Properties predicted by machine learning for real and hypothetical materials

When two-layer NbTcTe3 is calculated with ML-r²SCAN+rVV10 (remark: this method failed a lab check), the work of separation is 0.35 J/m².